Properties predicted by machine learning (not first-principles results).

Formula & Space group & Method & ε(0) \\
\hline
CaF$_6$Ti & Cc, #9 & ML-r²SCAN & 6.5 \\
F$_3$H$_2$O$_2$PbRb & P-1, #2 & ML-r2SCAN and r2SCAN+rVV10 & 7 \\
AlBa$_7$Cs$_{14}$NaTe$_{16}$ & P2$_1$, #4 & ML-r2SCAN+rVV10 & 9 \\
CaFO$_4$ScSi & P2$_1$2$_1$2$_1$, #19 & ML-r²SCAN & 12 \\
La$_2$O$_5$SrZn & P1, #1 & ML-r²SCAN & 29 \\
CdNd$_3$O$_3$P$_3$Zn$_2$ & P-1, #2 & ML-r2SCAN+U and HSE06 & 21 \\
Hf$_3$O$_{12}$Sr$_4$Ti & Amm2, #38 & ML-r²SCAN & 47 \\
STe$_2$Y$_2$ & I4$_1$md, #109 & ML-r2SCAN and r2SCAN+rVV10 & 17 \\
Bi$_2$Pt$_2$O$_7$ (bismuth platinate) & C2/m, #12 & ML-r²SCAN & 23 \\
Cs2WO2Se2 & P21/c & ML-r2SCAN and r2SCAN+rVV10 & 5.9 \\
Mg2ZrTeO6 & P6322 & ML-r²SCAN & 24 \\
MgFe$_2$O$_4$ (magnesium ferrite) & Fd-3m, #227 & ML-r2SCAN+U, with HSE06's ε∞ & 15 \\
O$_8$Ti$_3$Zn$_2$ & Cm, #8 & ML-r2SCANh & 37 \\
CsFeO$_2$ & P6$_3$/mmc, #194 & ML-r²SCAN & 12 \\
Na2TiSe3 & Cc & ML-r2SCAN and r2SCAN+rVV10 & 13 \\
Mg2TiO4 & P4122 & ML-B3LYP & 14 \\
GeS$_2$ (germanium disulfide) & Ccce, #68 & ML-r2SCAN and r2SCAN+rVV10 & 7 \\
CrN$_3$Y & Pnma, #62 & ML-r2SCAN+U, with HSE06's ε∞ & 27 \\
Mg$_4$NiO$_5$ & C2/m, #12 & ML-r2SCAN+U and HSE06 & 10 \\
half-Heusler BiCePd & - & ML-r2SCAN+rVV10 and HSE06 & 20 \\
Zn2SSe & Cm & ML-r2SCAN and r2SCAN+rVV10 & 9 \\
AmKO$_8$PRaW & P-1, #2 & ML-r²SCAN & 14 \\
Ag$_2$Ga$_2$S$_3$Se & P-1, #2 & ML-r²SCAN & 9 \\
Cd$_3$Se$_9$W$_2$ & P2$_1$/m, #11 & ML-HSE06 & 9 \\
CrO$_8$Sr$_2$W & I-4, #82 & ML-r2SCAN+U+rVV10, with HSE06's ε∞ & 10 \\
Ag$_2$I$_3$Mg$_5$P$_3$ & Cc, #9 & ML-r²SCAN & 11 \\
Ba$_6$O$_8$Pd & Fm-3m, #225 & ML-r²SCAN & 23 \\
O$_9$Rb$_2$Zr$_4$ & P6$_3$/m, #176 & ML-r²SCAN & 14 \\
CaHfN$_2$ & R-3m, #166 & ML-r2SCANh & 55 \\
NH$_4$Ga(CO$_3$)(OH)$_2$ & Pnma, #62 & ML-r2SCAN and r2SCAN+rVV10 & 6.0 \\
CoF$_{14}$Li$_3$MnNa$_3$ & P-1, #2 & ML-r2SCAN+U and HSE06 & 6.5 \\
ZnTiO3 & P21 & ML-r²SCAN & 23 \\